- TlDy4In3Se8 (R-3m), interstitial K: an ML model of the study of a defect (r2SCAN+rVV10, against HSE06's band edges) (remark: further charges may be stable) defect's formation energy in mid-gap, under the growth that favours it 2.48 eV